Estimated by a model fitted to DFT

Q: What does ML-estimated r2SCAN meta-GGA give for H diffusing interstitially in bixbyite In2O3 (Ia-3) (1- charge state)?
A: The migration barrier is 1.33 eV.

Task: estimate the ML-r2SCAN meta-GGA result for migration of the C_N–V_N pair in β-Si3N4 (P63/m) (neutral charge state).
Answer: migration barrier 5.1 eV

Task: estimate the estimated HSE06 hybrid DFT result for K on Al's site next to a vacancy of O in alpha-Al2O3 (R-3c) (remark: shallow levels aren't counted).
Answer: double donor level (+2/+1) above Ev 0.84 eV

Q: What does ML-predicted HSE06 hybrid DFT give for a W–K defect pair (W_Hf–K_Hf) in m-HfO2?
A: The Eb for K_Hf⁻³ + W_Hf⁻¹ → (K_Hf–W_Hf)⁻⁴ (> 0 is attractive) is -0.52 eV.

Task: estimate the estimated HSE06 hybrid DFT result for a Li–C defect pair (Li_i–C_Si) in low quartz (SiO2).
Answer: Eb for p-type limit, EF = Ev (> 0 is attractive) -0.51 eV

Task: estimate the surrogate HSE06 hybrid DFT result for Sr on B's site next to interstitial H in h-BN (P63/mmc) (remark: shallow levels aren't counted).
Answer: double acceptor level (-1/-2) above Ev 4.93 eV

Task: estimate the ML-predicted HSE06 hybrid DFT result for Ga on Zr's site next to interstitial O in monoclinic ZrO2 (P21/c).
Answer: Eb for Ga_Zr⁻¹ + O_i⁻² → (Ga_Zr–O_i)⁻³ (> 0 is attractive) 0.01 eV

Task: estimate the ML-predicted HSE06 hybrid DFT result for an O–O defect pair (O_i–O_Ge) in zinc blende Si0.5Ge0.5 (ordered alloy structure) (remark: shallow levels aren't counted).
Answer: double donor level (+2/+1) above Ev 0.24 eV